A fitted model's guesses for known or invented materials:

Q: What does ML-r2SCAN give for the a-Al2O3/crystalline MoPtN2 interface, interfacial oxygen 4.5 nm⁻² (remark: a learned potential made the glass; this method failed a lab check)?
A: The effective work function (EWF) is 5.50 eV.

Task: estimate the ML-HSE06 result for the (110) surface of CaZnSnO4 [Imma] (from the bulk band edges).
Answer: ionization potential (IP) 6.37 eV

Task: estimate the ML-r2SCAN result for Ni2WO5 [Cc].
Answer: εs 18.1

Q: What does ML-r2SCAN+rVV10 give for TiAs(10-11) [P63/mmc]?
A: The surface energy γ is 1.62 J m-2.

Q: What does ML-HSE06 give for Ag2Ga2Se3S [C2]?
A: The clamped-ion dielectric permittivity ε(∞) is 6.64.

Q: What does ML-r2SCAN give for Rh4Ge3Sb [Pm]?
A: The bulk modulus K is 161 GPa.

Q: What does ML-r2SCAN with HSE06 band edges give for interstitial H in LaNbO4 [I41/a] (in the growth that favours it most) (remark: further charges may be stable)?
A: The formation energy (EF = Eg/2) is 0.93 eV.

Task: estimate the ML-r2SCAN result for K2Li4Hf2O7 [P21].
Answer: CBM effective mass 0.86 mₑ

Q: What does ML-r2SCAN give for BaMg2Ir [R-3m]?
A: The plasma frequency ωp is 3.40 eV.

Task: estimate the ML-r2SCAN+rVV10 result for Hf2Ge(101) grown on AlN(11-20), fit 2 (remark: this method failed a lab check).
Answer: ideal work of separation (W_sep) 2.16 J m-2

Q: What does ML-r2SCAN with HSE06 band edges give for a substitutional titanium impurity at the tantalum site in Ta2Ni3O8 [Pbam] (remark: further charges may be stable)?
A: The acceptor ionization energy (0/-1) is 0.82 eV.

Q: What does ML-r2SCAN and r2SCAN+rVV10 give for Y3AlTe6 [I41/amd]?
A: The εs is 14.1.

Q: What does an ML model of the study of adsorption in HSE06+D4 (starting from r2SCAN's structures) give for Na2CuIn2(0001) [R-3m]?
A: The HSE06-D4 Ead of Cl is -2.01 eV.

Task: estimate the ML model of a dielectric-dependent hybrid with spin–orbit coupling result for the CaZr0.25Sn0.75O3/PbHfO3 interface on YLuO3(001) (remark: this method failed a lab check).
Answer: electron barrier from CaZr0.25Sn0.75O3 into PbHfO3 -0.74 eV

Task: estimate the ML-r2SCAN result for NbB on CdS(000-1).
Answer: interface energy per unit area 0.85 J m-2

Q: What does ML-r2SCAN give for MgHfC2 [P4/mmm]?
A: The electron-phonon resistivity at 300 K is 15.3 uOhm cm.

Task: estimate the ML-r2SCAN with HSE06 band edges result for P on N's site in Ga3AlN4 [P-43m] (in the growth that favours it most) (remark: further charges may be stable).
Answer: formation energy (EF = Eg/2) 2.75 eV

Task: estimate the ML-r2SCAN result for a dilute Au solute in Zn [P63/mmc].
Answer: dissolution energy from the elemental solute -0.10 eV

Q: What does ML-r2SCAN give for AgCdRhF6 [P-31c] (at 300 kelvin)?
A: The phonon thermal conductivity of the isotopically pure crystal is 1.23 W/(m·K).

Task: estimate the ML-r2SCAN+rVV10 result for Dy2NF2 [P-3m1].
Answer: bulk modulus K 133 GPa

Task: estimate the ML-r2SCAN+rVV10 with HSE06 band edges result for antisite silver on the boron sublattice in AgB5Se8 [P-42m] (in the growth regime where the defect forms most readily) (remark: further charges may be stable).
Answer: formation energy (EF = Eg/2) 0.62 eV

Q: What does ML-r2SCAN+rVV10 give for amorphous Si-Y-Al-La-O (cation ratio Si:Y:Al:La = 44:23:21:12) (remark: a learned potential made the glass)?
A: The density is 3.78 g/cm^3.

Q: What does ML-r2SCAN+U give for CaFe2Sb2(PO4)6(10-14) [R-3] (from the bulk band edges)?
A: The ionization potential (IP) is 8.08 eV.

Task: estimate the ML-r2SCAN+U result for Mg6MnNi3O10 [C2/c].
Answer: modulus of rigidity (G) 118 GPa